Crystal & Space group & System & Theory & Result \\
\hline
Pt2Zn & Pnma & (102) surface & an ML model of the study of adsorption in HSE06+D4 (starting from r²SCAN's structures) & adsorption energy of fluorine from HSE06 with the D4 dispersion correction 0.01 eV \\
Sr4MgIn2 & R-3m & (10-14) surface & ML-RPBE & DFT-RPBE adsorption energy E_ads of Cl -2.65 eV \\
LaZn2AsN(010) & No. 63 & - & ML-RPBE & DFT-RPBE adsorption energy E_ads of N 0.76 eV \\
La4Ni3O10(10-10) & No. 193 & - & ML-RPBE & DFT-RPBE adsorption energy E_ads of H -1.32 eV \\